Surrogate-model predictions

{"compound": "4H-silicon carbide", "system": "complex of substitutional Te on the Si site and substitutional B on the C site", "method": "ML-hybrid DFT (HSE06)", "remark": "shallow levels aren't counted", "transition level (+1/-1) above E_v [eV]": 2.85}